{"compound": "AlON glass (45.4 at.% Al, 27.9 at.% O and 26.8 at.% N)", "method": "ML-r2SCAN+rVV10", "remark": "a learned potential made the glass", "energy of formation [eV atom⁻¹]": -2.2}
{"compound": "amorphous Sr42S38P20 oxide", "method": "ML-r2SCAN+rVV10", "remark": "a learned potential made the glass", "energy of formation [eV atom⁻¹]": -2.6}
{"compound": "amorphous B50Si28Al22 oxynitride with 9% N", "method": "ML-r2SCAN+rVV10", "remark": "a learned potential made the glass", "energy of formation [eV atom⁻¹]": -2.6}
{"compound": "amorphous indium-germanium-tellurium (13 at.% In, 45 at.% Ge and 42 at.% Te)", "method": "ML-r2SCAN+rVV10", "remark": "a learned potential made the glass", "energy of formation [eV atom⁻¹]": 0.0}
{"compound": "a-In21.1Si16.6O57.3N5", "method": "ML-r2SCAN+rVV10", "remark": "a learned potential made the glass", "energy of formation [eV atom⁻¹]": -2.2}
{"compound": "a-Zr21.5Bi11.6Hf2.1O64.7", "method": "ML-r2SCAN+rVV10", "remark": "a learned potential made the glass", "energy of formation [eV atom⁻¹]": -3.0}
{"compound": "a-Sn17.8Zn9.5In8.7Hf1.9O62", "method": "ML-r2SCAN+rVV10", "remark": "a learned potential made the glass", "energy of formation [eV atom⁻¹]": -1.8}
{"compound": "amorphous germanium-tellurium-selenium (16 at.% Ge, 15 at.% Te and 69 at.% Se)", "method": "ML-r2SCAN+rVV10", "remark": "a learned potential made the glass", "energy of formation [eV atom⁻¹]": 0.0}